CFInN2 [Cmmm, no. 65] by ML-HSE → clamped-ion dielectric permittivity ε(∞) 3.50
Pd2Se2Te [R-3m, no. 166], v(Se) migration, path: the easiest by ML-r²SCAN on a learned potential's paths → migration energy ΔE_m 1.05 eV
Ba in the Ag matrix (T = 850 K) by ML-r²SCAN → free energy of grain boundary segregation -1.30 eV
SnGeSe2 [Pnma], (112) surface, from the bulk band edges by ML-HSE → ionization energy 5.17 eV
Ca12Te7MoO32 [P1] by ML-r²SCAN → predicted band gap 1.26 eV
CrCsLi2O4(0 0 1) surface [C2/m, no. 12] by ML-r²SCAN+U → specific surface energy 0.31 J m⁻²
ScCu2Se3 [C2/m], (110) surface by an ML model of the study of adsorption in HSE06 (starting from r²SCAN's structures) → E_ads of CO (HSE06) -0.56 eV
As2K3La [Ibam, no. 72] by ML-r²SCANh → predicted band gap 1.67 eV
ZnV2Rh5 [Pbam] by ML-r²SCAN → formation energy per atom -0.42 eV atom⁻¹
TiNbSi2Sb2 [P4mm], (103) surface by ML-r²SCAN → specific surface energy 1.42 J m⁻²
MgZn2S3 [P-1], Zn on S's site by ML-HSE (remark: further charges may be stable) → E(+1/0) - E_VBM 2.23 eV
As2Ca6CsGe2Na [P2/m, no. 10] by ML-HSE06 with spin-orbit coupling where it matters, averaged at 300 K, over all directions → average hole effective mass (HSE06) 1.41 m_e
CaPbV2O8 [C2/m], (20-1) surface by ML-r²SCAN+U+rVV10 → ionization energy 8.02 eV
CIn2Rh6(1 1 1) surface [Fm-3m, no. 225] by ML-r²SCAN → work function 4.87 eV
B4MgNa2 [R-3m, no. 166] by ML-r²SCAN → G-modulus 32.1 GPa
Al4In3Sr11 [Cmmm, no. 65] by ML-r²SCAN → predicted band gap 0.00 eV
In0.375Ga0.625P0.375Sb0.625/InP heterojunction on GaAs(001) by ML-HSE06 + spin-orbit coupling (remark: this method failed a lab check) → ΔE_c (InP relative to In0.375Ga0.625P0.375Sb0.625) -0.19 eV
Ba19In9N9 [C2/m, no. 12] by ML-r²SCAN → formation energy per atom -0.64 eV atom⁻¹
C5H4O3 [P212121] by ML-r²SCAN+rVV10 → predicted band gap 3.68 eV
orthorhombic NiSb2(101)/tetragonal ZrO2(001) stack by ML-r²SCAN+rVV10 (remark: this method failed a lab check) → work of separation W_sep 0.43 J m⁻²
FI2Pu [R3m, no. 160] by ML-HSE → predicted band gap 2.42 eV
Ba2CaO15Sr2Ti5 [C2/m, no. 12] by ML-r²SCAN → conduction-band effective mass 0.75 m_e
Si0.81Ba0.11B0.08O1.345N0.336 glass by ML-r²SCAN (remark: a learned potential made the glass) → static dielectric constant 6.02
Ga3Ni6Ta2V [I4/mmm, no. 139] by ML-r²SCAN → G-modulus 53 GPa